crystal	space group	functional	result
Be2CON2(010)	Cmc2_1	ML-r2SCAN	tensile surface stress τ averaged over in-plane directions -0.14 N/m
Ni5Sn	C2/m	ML-r2SCAN	ħω_p (max) 4.74 eV